Estimates for ideal, clean interfaces

Task: estimate the ML-r2SCAN+rVV10 result for Rh(111) on ZnAl2O4(001) (spinel structure) (remark: this method failed a lab check: a work of adhesion's change between two substrates).
Answer: work of separation 1.32 J/m2

Task: estimate the ML-r2SCAN+rVV10 result for Pnma PdGe(101) on Fd-3m Ti2C(100).
Answer: work of separation 2.7 J/m2

Q: What does ML-r2SCAN+rVV10 give for the orthorhombic Sr<sub>2</sub>Sn(100)/rhombohedral KPrO<sub>2</sub>(10-14) interface?
A: The work of separation is 0.51 J/m2.

Q: What does ML-r2SCAN+rVV10 give for Cu(111) on rock salt-type VN(001) (remark: this method has passed no lab check, and failed one on pairs that react)?
A: The work of separation is 1.83 J/m2.

Task: estimate the ML-r2SCAN+rVV10 result for the orthorhombic CsS(101)/hexagonal NaO(10-10) interface.
Answer: work of separation 0.78 J/m2

Q: What does ML-r2SCAN+rVV10 give for Pd(111) on K2NiF4-type Sr<sub>2</sub>TiO<sub>4</sub>(001) (remark: this method failed a lab check: a work of adhesion's change between two substrates)?
A: The work of separation is 1.12 J/m2.

Task: estimate the ML-r2SCAN+rVV10 result for the orthorhombic Nb<sub>2</sub>B<sub>3</sub>(010)/cubic ScPdSb(100) interface (remark: this method failed a lab check: work of separation).
Answer: work of separation 2.55 J/m2

Q: What does ML-r2SCAN+rVV10 give for Cmcm ScSi(001) on Fm-3m SrO(100) (remark: this method failed a lab check: work of separation)?
A: The work of separation is 1.13 J/m2.

Task: estimate the ML-r2SCAN+rVV10 result for Ta(110) on C40-type TaSi<sub>2</sub>(0001) (remark: this method has passed no lab check, and failed one on pairs that react).
Answer: work of separation 5.26 J/m2

Task: estimate the ML-r2SCAN+rVV10 result for Fm-3m PtSn2(111) on Fm-3m SrF2(111) (remark: this method failed a lab check: work of separation).
Answer: work of separation 0.27 J/m2

Q: What does ML-r2SCAN+rVV10 give for the orthorhombic Ca<sub>3</sub>AsN(100)/PbFCl-type BaHBr(001) interface?
A: The work of separation is 0.27 J/m2.

Task: estimate the ML-r2SCAN+rVV10 result for the cubic BaF<sub>2</sub>(110)/monoclinic LuTaO<sub>4</sub>(11-1) interface.
Answer: work of separation 0.67 J/m2

Task: estimate the ML-r2SCAN+rVV10 result for the hexagonal Zr(0001)/tetragonal Li<sub>2</sub>CN<sub>2</sub>(101) interface (remark: this method failed a lab check: work of separation).
Answer: work of separation 0.86 J/m2

Task: estimate the ML-r2SCAN+rVV10 result for Pm-3m ErMg(111) on P63/mmc Ho(0001).
Answer: work of separation 2.41 J/m2

Task: estimate the ML-r2SCAN+rVV10 result for Sc(0001) on rock salt-type LiF(001) (remark: this method failed a lab check: a work of adhesion's change between two substrates).
Answer: work of separation 0.59 J/m2

Q: What does ML-r2SCAN+rVV10 give for the cubic HfRu(100)/antifluorite Rh<sub>2</sub>P(100) interface?
A: The work of separation is 5.64 J/m2.

Task: estimate the ML-r2SCAN+rVV10 result for Bi(0001) on tungsten carbide-type MoC(10−11) (remark: this method has passed no lab check, and failed one on pairs that react).
Answer: work of separation 1.35 J/m2

Q: What does ML-r2SCAN+rVV10 give for the hexagonal Ta<sub>2</sub>GaC(0001)/hexagonal Mo<sub>2</sub>GaC(0001) interface?
A: The work of separation is 6.75 J/m2.

Task: estimate the ML-r2SCAN+rVV10 result for Sc(0001) on TiO<sub>2</sub>(110) (rutile type) (remark: this method failed a lab check: a work of adhesion's change between two substrates).
Answer: work of separation 3.57 J/m2

Task: estimate the ML-r2SCAN+rVV10 result for Pbcn W2C(010) on Fd-3m YIr2(111).
Answer: work of separation 4.44 J/m2

Q: What does ML-r2SCAN+rVV10 give for the bcc Na(110)/tetragonal Ta<sub>5</sub>Si<sub>3</sub>(211) interface?
A: The work of separation is 1.35 J/m2.

Task: estimate the ML-r2SCAN+rVV10 result for the trigonal Tm<sub>2</sub>O<sub>2</sub>S(01-11)/orthorhombic K<sub>2</sub>PtS<sub>2</sub>(001) interface.
Answer: work of separation 0.41 J/m2

Task: estimate the ML-r2SCAN+rVV10 result for P6/mmm ZrB2(11-20) on P63/mmc Ti2GaN(10-11).
Answer: work of separation 3.2 J/m2

Task: estimate the ML-r2SCAN+rVV10 result for the SiO<sub>2</sub>(110) [I-42d]/scheelite CaWO<sub>4</sub>(112) interface.
Answer: work of separation 1.5 J/m2